Estimated by a model fitted to DFT

According to ML-r2SCAN+rVV10, Cmc21 Al4CO4(010) on R-3m CuFeO2(01-12) has a work of separation of 1.17 J/m².